Estimated by a model fitted to DFT

Within surrogate hybrid DFT (HSE06), the (Li_Al + Nb_Al) complex in α-Al2O3 (R-3c) is found to have a pairing energy (Fermi level at the valence band maximum, positive = bound) of -0.4 eV.